Crystal  Space group  Case  Method  Remark  Result
USr2BaI3  P3121, No. 152  (11-23) surface plane  ML-r2SCAN meta-GGA  -  surface energy per unit area 0.35 J/m²
SnAlCuS4  I-4, No. 82  S-site vacancy (V_S), in the growth that favours it most  ML-r2SCAN+rVV10 with HSE06 band edges  further charges may be stable  formation energy (E_F = E_g/2) 1.39 eV
SrZrB2O6  P-31c, No. 163  -  ML-r2SCAN meta-GGA  -  electronic dielectric permittivity ε_el (r2SCAN meta-GGA) 3.17
MoInRb2F6  Fm-3m, No. 225  -  ML-HSE06 hybrid DFT  -  electronic part of the relative permittivity (ε_el) 2.59